Machine-learning estimates, not calculations

- m-HfO₂, (Nb_Hf + Mn_Hf) complex: ML-predicted HSE06 E_bind for neutral pair from neutral constituents (positive means attraction) 2.24 eV